# Approximate values from a learned model (not calculations)

We ran ML-r²SCAN+rVV10 on the KTaO₃(110) (cubic perovskite structure)/Na(110) interface (remark: this method failed a lab check) and found that its work of separation (WoS) is 0.88 J/m^2. We ran ML-r²SCAN with HSE06 band edges on ZrGe deposited on GaN(0001̄) (remark: this method failed a lab check) and found that its electron injection barrier is 0.50 eV. When Ca on Sm's site in SmOF (R-3m) is calculated with ML-HSE06 (remark: further charges may be stable; 4f levels left out), the (1−/0) level relative to the valence band maximum is 0.78 eV. We ran ML-r²SCAN on NaGeB₃ (I4₁/acd) and found that its bulk modulus B is 97 GPa. We ran ML-r²SCAN+rVV10 on ZnAl₁₀O₁₆ (R3m) and found that its conduction-band effective mass is 0.42 m_e. We ran ML-r²SCAN+U, with HSE06's ε∞ on Co₂As₂O₇ (P1̄) and found that its total (electronic + ionic) dielectric constant is 9.7. We ran ML-r²SCAN on Li₂Y₄VCu (Fm3̄m) and found that its predicted energy band gap is 0.00 eV. When GeS monolayer on a TiTe₂ electrode is calculated with ML-r²SCAN+rVV10 with HSE06 band edges (remark: this method failed a lab check), the electron injection barrier is 1.79 eV. When CuMgInTe₃ (Cm) is calculated with ML-r²SCAN+rVV10 (remark: without LO-TO splitting), the highest Γ-point phonon frequency is 264 cm⁻¹. When TiAl(110) on top of Fe₃C(010) is calculated with ML-r²SCAN+rVV10 (remark: this method failed a lab check), the work of interfacial separation is 4.26 J/m^2. We ran ML-r²SCAN+rVV10 with HSE06 band edges on Immm RbO(001) on Pn-3m Cu2O(110) and found that its VBM of the film relative to the substrate is 0.36 eV. When LiCa₂Cu₄FeO₈ (P4̄m2) is calculated with ML-r²SCAN+U and HSE06, the total (electronic + ionic) dielectric constant is 14.9. We ran ML-r²SCAN on a crystalline TaC gate on HfSiO₄ (remark: a learned potential made the glass) and found that its unrelaxed Wad is 1.28 J/m^2. We ran ML-r²SCAN on Fe₃Si deposited on InGaAs₂(001) and found that its areal energy density of the interface is 1.96 J/m^2. When the (001) surface of La₂MnPd₃Ge₄ (P4mm) is calculated with ML-r²SCAN, the γ_surf is 1.33 J/m^2. We ran ML-r²SCAN on TlZr₂F₈ (C2/m) and found that its Drude plasma energy ħΩ_p is 1.20 eV. When an AlTa gate on HfO₂ is calculated with ML-r²SCAN (remark: a learned potential made the glass; this method failed a lab check), the eWF is 3.58 eV. When the V(In) defect in In₅Si₆Sb₄As (C2/c) is calculated with ML-HSE06 (remark: further charges may be stable), the (1−/0) level relative to the valence band maximum is 0.20 eV. When a neutral Pb vacancy in PbMn2O(PO4)2 (C2) (Pb-rich) is calculated with ML-r²SCAN+U, the formation energy is 6.10 eV. We ran ML-r²SCAN+rVV10 on SnSe monolayer on an Au(100) electrode and found that its work per unit area to rigidly separate the interface is 1.02 J/m^2. When a largely disordered CdPt gate on ZrO₂ is calculated with ML-r²SCAN (remark: a learned potential made the glass; this method failed a lab check), the eWF is 4.44 eV. When CaCr₂Se₄ (Fd3̄m) is calculated with ML-r²SCAN+rVV10, the effective mass of a hole (m*h) is 2.46 m_e. When the AlGaSb (Al fraction 0.8125)/In₀.₆₂₅Al₀.₂₅Ga₀.₁₂₅As₀.₅₆₂₅Sb₀.₄₃₇₅ heterojunction grown on In₀.₅Al₀.₅As(001) is calculated with ML-HSE06+SOC (remark: this method failed a lab check), the CBM of the second layer relative to the first layer is -0.43 eV. When ScCuGeHO4 (P21/c) is calculated with ML-r²SCAN, the ΔEf is -1.94 eV per atom. When Sr₂NiTeO₆ (I4/m) is calculated with ML-HSE06, the high-frequency relative permittivity is 3.80. When Ca₃MgSnTe₅ (Imm2) is calculated with ML-r²SCAN+rVV10, the ΔEf is -1.40 eV per atom. When amorphous hafnium strontium scandium oxide (Hf₀.₅₆Sr₀.₄₁Sc₀.₀₃O₁.₅₇₅) is calculated with ML-r²SCAN+rVV10 (remark: a learned potential made the glass), the Young modulus is 93 GPa. We ran ML-r²SCAN on the (041) surface of Ba₂ZnGa₅ (Cmcm) and found that its γ_surf is 0.68 J/m^2. When CsRb₂Sb₂H₉ (P3̄m1) is calculated with ML-r²SCAN+rVV10, the effective mass of a hole (m*h) is 1.06 m_e. We ran ML-r²SCAN+rVV10 on Mo₃Ga(110) on top of ScAs(100) (remark: this method failed a lab check) and found that its work of interfacial separation is 2.96 J/m^2. When the (110) surface of Ti₂NbSi₂ (P4/mbm) is calculated with ML-r²SCAN+rVV10, the E_vac − EF is 4.06 eV. When LaHo₃S₆ (P2₁/m) is calculated with ML-r²SCAN+rVV10, without spin-orbit coupling, over all directions, the conduction-band effective mass is 0.69 m_e.